Surrogate-model predictions

Within estimated r2SCAN+rVV10, ScAl<sub>3</sub>(100) deposited on hexagonal YSi<sub>2</sub>(10-11) is found to have a W<sub>sep</sub> of 1.76 J m⁻².
ZnSnP<sub>2</sub>(100) deposited on CaZrO<sub>3</sub>(010) was studied in estimated r2SCAN+rVV10, where its W<sub>sep</sub> equals 0.72 J m⁻².
Mo<sub>2</sub>C(010) deposited on VIr<sub>3</sub>(111) was studied in estimated r2SCAN+rVV10, where its W<sub>sep</sub> equals 5.15 J m⁻².
Ni<sub>3</sub>Se<sub>2</sub>(10-11) deposited on Au(100) was studied in estimated r2SCAN+rVV10, where its W<sub>sep</sub> equals 1.49 J m⁻².